Surrogate-model predictions

HfO2 [Pca21], Te_O substitutional defect directly beside Be on the Hf sublattice by ML-estimated HSE06 → binding energy (positive if they attract) (Be_Hf(0) + Te_O(+2) → Be_Hf–Te_O(+2)) 4.86 eV
3C-SiC [F-43m], nearest-neighbour configuration of As substituting for Si and the Cl_i defect by ML-HSE06 → binding energy of the complex formed via As_Si(+1) + Cl_i(+1) → As_Si–Cl_i(+2) -0.51 eV